Estimates, from a fitted model

# ML-estimated Debye temperature [kelvin]
YCu2Ge2 is 370
Bi1.9Pb0.1La is 150
Sr3Ge(SbS4)2 is 250
Al4IrSmSi2 is 420
Zr0.1Sc0.9 is 330
MgTiVCr is 390
CaGa8Ni2 is 310
BaCu2As0.7P1.3 is 270
Cd4Al8Tm is 330
Ru4Cu3BaS12 is 320
Zn2MnCa2As2O2 is 270
Li0.3Ta0.99Nb0.01S2 (space group P63/mmc, No. 194) is 250
Nd1.88Dy0.12Hf2O7 is 450
Cr0.018Ga0.58Rh0.342S2 is 290
Y0.97Gd0.03Ni4B is 450
HoV2Si2B (space group P4/mmm) is 520
Zn0.97Co0.03O is 420
DyGeCu is 340
PrO13 is 240
CoGeAu is 260
Ba2Ge5Ni3 is 290
TaAl2B2 is 590
Ni7S4 is 390
LaGeRu2 is 270
K1.95Ti0.05Au3 is 140
TaAsSe (space group P4/nmm, No. 129) is 290
Mo3Co is 410
NiDySe is 260
RhYSi3 (space group I4mm, No. 107) is 400
Mn2AlAg is 310
Sb2Pt3 is 190
Cr1.35Fe0.65As (space group P-62m, No. 189) is 350